Estimated by a model fitted to DFT

[ML-HSE06] monoclinic ZrO2 [P21/c], vacancy on the Zr sublattice next to a single Cr interstitial: energy gain upon v_Zr(0) + Cr_i(+2) → v_Zr–Cr_i(+2) = 3.2 eV
[ML-r2SCAN] Si3N4 [P63/m], Sc migration by the interstitial mechanism, β-phase, charge +1: migration enthalpy = 0.38 eV
[ML-estimated HSE06] MgO [Fm-3m], vacancy-mediated lutetium diffusion, rock-salt, on Mg's site, paired with a vacancy of Mg, charge -1: hopping barrier for long-range diffusion = 2.99 eV
[surrogate HSE06] monoclinic HfO2 [P21/c], single Si atom replacing O and an extra O atom between lattice sites side by side: binding energy (positive if they attract) (Fermi level at the conduction band's bottom) = -0.13 eV